# Learned estimates of DFT results (not first-principles results)

Q: What does ML-r2SCAN+rVV10 give for ML α-In2Se3 (tetrahedral In down) on a Mg(10-10) electrode?
A: The unrelaxed work of separation W_sep is 1.1 J m-2.